## LaCr₂O₄Te in P4/mmm
ML-r²SCAN results
interband ε2 at 0.75 eV: 3.54

## LiCaO in P4/mmm
ML-r²SCAN results
mean atomic volume: 15.3 A^3/atom